Approximate values from a learned model for known or invented materials (not calculations)

At the ML-r2SCAN with spin–orbit coupling level, BaSrC2O6 [C2/c, no. 15] shows a k-linear conduction-band spin-splitting coefficient of 0.0000 eV Å.
According to ML-r2SCAN with spin–orbit coupling, InScZnO4 [Imma, no. 74] has a k-linear conduction-band spin-splitting coefficient of 0.0000 eV Å.
At the ML-r2SCAN with spin–orbit coupling level, As4Se5 [P21/m, no. 11] shows a k-linear conduction-band spin-splitting coefficient of 0.0000 eV Å.
At the ML-r2SCAN with spin–orbit coupling level, Ni3CuBr2Cl2 [P312, no. 149] shows a k-linear conduction-band spin-splitting coefficient of 0.0947 eV Å.
According to ML-r2SCAN with spin–orbit coupling, AlBi3Te2O12 [C2/c, no. 15] has a k-linear conduction-band spin-splitting coefficient of 0.0000 eV Å.
According to ML-r2SCAN with spin–orbit coupling, SiB2CS2 [P3m1, no. 156] has a k-linear conduction-band spin-splitting coefficient of 0.0071 eV Å.
According to ML-r2SCAN with spin–orbit coupling, C9H4Se4 [P321] has a k-linear conduction-band spin-splitting coefficient of 0.0858 eV Å.
At the ML-r2SCAN with spin–orbit coupling level, Al3Li3H2O5 [Pc, no. 7] shows a k-linear conduction-band spin-splitting coefficient of 0.0552 eV Å.
According to ML-r2SCAN with spin–orbit coupling, ZnLi2H4 [Pnma, no. 62] has a k-linear conduction-band spin-splitting coefficient of 0.0000 eV Å.
According to ML-r2SCAN with spin–orbit coupling, YNaCs2Sb2 [Ibam, no. 72] has a k-linear conduction-band spin-splitting coefficient of 0.0000 eV Å.
According to ML-r2SCAN with spin–orbit coupling, Ag9YGe9S12 [R-3, no. 148] has a k-linear conduction-band spin-splitting coefficient of 0.0000 eV Å.
At the ML-r2SCAN with spin–orbit coupling level, C20H10Br2N2 [C2/c, no. 15] shows a k-linear conduction-band spin-splitting coefficient of 0.0000 eV Å.
At the ML-r2SCAN with spin–orbit coupling level, Gd4B6O15 [C2/c, no. 15] shows a k-linear conduction-band spin-splitting coefficient of 0.0000 eV Å.
According to ML-r2SCAN with spin–orbit coupling, YAsS4 [I41/acd] has a k-linear conduction-band spin-splitting coefficient of 0.0000 eV Å.
At the ML-r2SCAN with spin–orbit coupling level, CuCaSO [P3m1, no. 156] shows a k-linear conduction-band spin-splitting coefficient of 0.0998 eV Å.
According to ML-r2SCAN with spin–orbit coupling, Cs2BaSiO4 [P21/c] has a k-linear conduction-band spin-splitting coefficient of 0.0000 eV Å.